Estimates, from a fitted model

# ML-estimated fundamental band gap [eV]; ML-estimated modulus of compression [GPa]
GaAs₀.₉₂Bi₀.₀₈ = 0.93 73
InC₀.₀₀₀₃N₀.₉₉₉₇ (F4̄3m, No. 216) = 0.76 129
Na₂PdI₀.₁₆Br₃.₈₄ = 1.78 15.4
Hg₉As₂Br₆O₂₇ = 3.34 41.9
K5V2Zn2Sn3As5 = 0.65 30.1
Mg3BCNCl2 = 3.58 54
OsCrS = 0.84 187
BiNiBrO₂ (I4/mmm, No. 139) = 2.24 55
HgCu₃Ga₈Se₁₆ = 1.46 48.0
O0.99PbS0.01 = 2.18 22.5
Cs₁.₅K₀.₅NaMnF₆ = 3.09 39.6
MoCaLi₃N₃ = 1.85 78
MgO₀.₆Br₀.₄ = 5.67 81
InP₀.₉₁Sb₀.₀₉ = 1.14 66
Al₂CaTe₄ = 2.08 28.2
CsAuI2.91Br0.09 = 1.05 14.1
RbSbP₂O₈ = 4.60 30.5
CoBr₃ = 1.76 14.9
CoEu₂Si₂TeS₆ = 1.90 47.2
CuO₀.₉₄S₀.₀₆ = 1.74 100
Na2Ga8Fe7Br6 = 1.26 39.5
Sc₁.₈₆Ag₀.₀₅Cu₀.₉₅S₄ = 1.11 87
NaIn₀.₆₉Fe₀.₃₁O₂ (R3̄m, No. 166) = 2.55 115
EuFeCuSe3 = 0.98 49.6